Estimates, from a fitted model

For each compound: ML-estimated band gap [electronvolts]; ML-estimated hardness [gigapascals]; ML-estimated Young modulus [GPa]
Sr3Rb2Sn2S8: 2.84 1.7 38.3
Re0.06Ta1.94Mo2O11: 2.33 4.8 70
NaNd6GaTe2Se9: 1.71 3.1 68
HgGdKTe3: 1.66 1.0 31.5
La0.9Y0.1Cu0.4Te2 (Pbcm, no. 57): 0.57 2.1 67
ZnMgGeSe4: 2.27 3.1 54
Fe4H6C4Se3S6: 2.07 2.3 31.0
Fe1.25Rh0.75S3: 0.39 3.5 104